| compound | space group | method | result |
|---|---|---|---|
| SrMgTi2O6 | R3 | ML-DFT-r2SCAN | single-crystal elastic constant C11 294 GPa |
| (110)-oriented InMnHP₃O₁₀ surface | No. 15 | ML-r2SCAN+U | estimated surface band gap 2.1 eV |
| SrBAsO₅ (strontium boroarsenate) | No. 154 | ML-DFT-r2SCAN | DOS-weighted average phonon frequency ωav 475 cm-1 |
| Ti₄V₈Te₃Se₁₄ | No. 221 | ML-DFT-r2SCAN | E_coh (SOC) 4.3 eV/atom |